{"formula": "BeSe", "sg": "P6222", "case": "(11-20) surface", "xc": "ML-r²SCAN+rVV10", "IP [eV]": 6.17}
{"formula": "Al0.0625Ga0.9375N/In0.0625Al0.9375N on AlN(0001)", "xc": "ML-HSE06 + spin-orbit coupling", "remark": "this method failed a lab check", "ΔEc (second layer relative to the first layer) [eV]": 0.90}
{"formula": "non-crystalline Zr–La–Mg–Ca–O (16.4 at.% Zr, 10.9 at.% La, 7.8 at.% Mg, 3.9 at.% Ca and 60.9 at.% O)", "xc": "ML-r²SCAN", "remark": "a learned potential made the glass", "static relative permittivity": 21.4}
{"formula": "orthorhombic Cu₂SiZr", "sg": "Cmcm, No. 63", "xc": "ML-r²SCAN", "unscreened plasma frequency ωp from the r²SCAN functional [eV]": 3.39}
{"formula": "orthorhombic Co₁₀CuScTa₈", "sg": "Imm2, No. 44", "xc": "ML-r²SCAN", "predicted band gap [eV]": 0.00}
{"formula": "Ta12Sn3As", "sg": "Pmmm", "case": "(111) surface", "xc": "ML-r²SCAN", "specific surface energy [J m⁻²]": 2.10}
{"formula": "La(001) on W-ended WC(0001) (tungsten carbide structure)", "xc": "ML-r²SCAN+rVV10", "remark": "this method failed a lab check", "work of separation (WoS) [J m⁻²]": 2.75}
{"formula": "pyrite-type PdAs₂(110)/tetragonal BaMoO₄(001) contact", "xc": "ML-r²SCAN+rVV10 with HSE06 band edges", "remark": "this method failed a lab check", "n-SBH [eV]": 1.49}
{"formula": "monoclinic Al₂Au₂SSe₃", "sg": "C2, No. 5", "xc": "ML-HSE06", "predicted band gap [eV]": 2.55}
{"formula": "single-layer GeS on a Pt₃Sn(111) electrode", "xc": "ML-r²SCAN+rVV10", "unrelaxed work of separation W_sep [J m⁻²]": 1.75}
{"formula": "Zn2P2O7", "sg": "C2/m", "case": "(11-1) surface, from the bulk band edges", "xc": "ML-r²SCAN+U", "IP [eV]": 8.81}
{"formula": "rhombohedral Ru₃SiTeZr₂", "sg": "R3m, No. 160", "xc": "ML-r²SCAN", "remark": "without LO-TO splitting", "highest optical phonon frequency at Γ [1/cm]": 302}
{"formula": "tetragonal AlBaN", "sg": "P4/nmm, No. 129", "case": "(001) facet", "xc": "ML-RPBE", "ΔE_H (RPBE) [eV]": -0.38}
{"formula": "tetragonal In₂SnTi₅", "sg": "I4/mmm, No. 139", "case": "(112) facet", "xc": "an ML model of the study of adsorption in HSE06 (starting from r²SCAN's structures)", "energy of adsorption of OH from the Heyd–Scuseria–Ernzerhof (HSE06) functional [eV]": -2.41}
{"formula": "CsZr5In6", "sg": "P63/mmc", "xc": "ML-r²SCAN+rVV10", "predicted band gap [eV]": 0.00}
{"formula": "hexagonal Al₂CaP₂", "sg": "P6₃/mmc, No. 194", "case": "at T = 300 K", "xc": "ML-r²SCAN", "κ_lat without phonon-isotope scattering [W/(m·K)]": 16.1}
{"formula": "tetragonal AlRu₅Si₂Ti₂", "sg": "P4/mbm, No. 127", "xc": "ML-r²SCAN", "compression modulus [GPa]": 237}
{"formula": "DyMo6Te8", "sg": "R-3", "xc": "ML-r²SCAN+rVV10", "formation enthalpy [eV/atom]": -0.49}
{"formula": "monoclinic Ba₂O₈Si₃", "sg": "P2₁, No. 4", "case": "(001) facet", "xc": "ML-r²SCAN", "specific surface energy [J m⁻²]": 0.79}
{"formula": "In0.3125Ga0.6875Sb/Hg0.4375Cd0.0625Mg0.5S0.4375Te0.5625 on InP(110)", "xc": "ML-HSE06 + spin-orbit coupling", "remark": "this method failed a lab check", "ΔEc (second layer relative to the first layer) [eV]": -0.19}
{"formula": "crystalline NbTaN₂ electrode on HfO₂", "xc": "ML-r²SCAN", "remark": "a learned potential made the glass; this method failed a lab check", "effective work function [eV]": 4.49}
{"formula": "triclinic AlCuHg₃O₅", "sg": "P1̄, No. 2", "xc": "ML-HSE06", "formation enthalpy [eV/atom]": -0.99}
{"formula": "rhombohedral HgIn₁₂Se₂₄", "sg": "R3̄, No. 148", "xc": "ML-PBEsol", "predicted band gap [eV]": 0.04}
{"formula": "rhombohedral NdS₂Tl", "sg": "R3̄m, No. 166", "case": "Nd-site Hf (Hf_Nd), growth conditions giving the lowest defect formation energy", "xc": "ML-r²SCAN+rVV10 with HSE06 band edges", "remark": "further charges may be stable", "formation energy ΔEf with the Fermi level at the center of the bandgap [eV]": 0.61}
{"formula": "monoclinic BaGa₄La₄S₁₆Sr₃", "sg": "C2, No. 5", "xc": "ML-r²SCAN+rVV10", "compression modulus [GPa]": 55}
{"formula": "K5Fe8S10", "sg": "Pmm2", "xc": "ML-HSE06", "predicted band gap [eV]": 1.63}
{"formula": "tetragonal GeLi₂MnSe₄", "sg": "I4̄, No. 82", "xc": "ML-r²SCAN+rVV10", "electron effective mass [m_0]": 1.37}
{"formula": "trigonal Al₂Bi₃N₅O₁₀Th₅", "sg": "P3̄m1, No. 164", "xc": "ML-r²SCAN+rVV10", "predicted band gap [eV]": 1.13}
{"formula": "non-crystalline Bi–Si–O (34.4 at.% Bi, 4.7 at.% Si and 60.9 at.% O)", "xc": "ML-r²SCAN", "remark": "a learned potential made the glass", "static relative permittivity": 24.2}
{"formula": "hexagonal Tm(0001)/cubic SiC₂N₄(100) contact, coincidence cell 2", "xc": "ML-r²SCAN+rVV10 with HSE06 band edges", "remark": "this method failed a lab check; 4f levels left out", "n-SBH [eV]": 2.20}
{"formula": "monoclinic Ir₅MoNbPd", "sg": "Cm, No. 8", "xc": "ML-r²SCAN", "predicted band gap [eV]": 0.00}
{"formula": "monoclinic CrLi₂O₃", "sg": "C2/c, No. 15", "xc": "ML-r²SCAN+U", "compression modulus [GPa]": 123}